Estimates for ideal, clean interfaces

| Crystal | Method | Remark | Work of separation [J/m²] |
|---|---|---|---|
| P63mc GaN(10-10) on Pnma Sr2Si(001) | ML-r2SCAN+rVV10 | - | 1.5 |
| film of cubic Ag(111) on tetragonal Sr2ZnN2(110) | ML-r2SCAN+rVV10 | this method failed a lab check: work of separation | 1.05 |
| film of tetragonal Zn3P2(001) on orthorhombic CoAsS(010) | ML-r2SCAN+rVV10 | - | 0.89 |
| film of cubic Nb3Sn(100) on cubic Li(110) | ML-r2SCAN+rVV10 | - | 1.81 |
| P-6m2 WN(10-10) on I4/mmm VNi3(001) | ML-r2SCAN+rVV10 | - | 3.26 |
| Ibam Ti6Ge5(010) on R3c LiTaO3(11-20) | ML-r2SCAN+rVV10 | this method failed a lab check: work of separation | 1.68 |
| P4/nmm ZrSiS(001) on C2221 Y3TaO7(010) | ML-r2SCAN+rVV10 | this method failed a lab check: work of separation | 0.85 |
| P63/mmc C(0001) on Fddd InOF(011) | ML-r2SCAN+rVV10 | this method failed a lab check: work of separation | 0.27 |
| film of trigonal Sb2Te(0001) on cubic AcH2(111) | ML-r2SCAN+rVV10 | - | 1.32 |
| film of tetragonal Pt2Si(100) on cubic Fe3O4(100) | ML-r2SCAN+rVV10 | - | 1.91 |
| film of tetragonal Ir3Si(001) on orthorhombic Sb2S3(100) | ML-r2SCAN+rVV10 | this method failed a lab check: work of separation | 2.17 |
| film of cubic TmTl(111) on tetragonal Ti3Ge(110) | ML-r2SCAN+rVV10 | - | 2.41 |
| film of tetragonal HfSiS(001) on hexagonal Ta2GaC(0001) | ML-r2SCAN+rVV10 | - | 2.39 |
| film of rhombohedral CaSnO3(01-12) on tetragonal TaBO4(110) | ML-r2SCAN+rVV10 | - | 1.14 |
| film of hexagonal TaSi2(0001) on cubic Au(100) | ML-r2SCAN+rVV10 | - | 3.03 |
| film of hexagonal Ti2AlN(10-10) on cubic TaC(100) | ML-r2SCAN+rVV10 | - | 1.65 |
| film of hexagonal V2AlC(0001) on tetragonal In(101) | ML-r2SCAN+rVV10 | - | 2.95 |
| film of cubic AuZn(110) on tetragonal Pt2Si(101) | ML-r2SCAN+rVV10 | - | 2.51 |
| film of rhombohedral LaCuO3(11-20) on cubic Ho2O3(110) | ML-r2SCAN+rVV10 | this method failed a lab check: work of separation | 1.76 |
| film of orthorhombic FeAl3Si2(001) on cubic Pd(100) | ML-r2SCAN+rVV10 | - | 4.9 |
| film of cubic SmRh(111) on hexagonal Ti2InN(0001) | ML-r2SCAN+rVV10 | - | 3.87 |
| Pm-3m TiRu(110) on Fm-3m Co(111) | ML-r2SCAN+rVV10 | - | 4.85 |
| R-3 Pd20Te7(01-12) on I4/mcm Cr5B3(112) | ML-r2SCAN+rVV10 | - | 3.71 |
| film of hexagonal Zn(0001) on hexagonal Ho(0001) | ML-r2SCAN+rVV10 | - | 2.35 |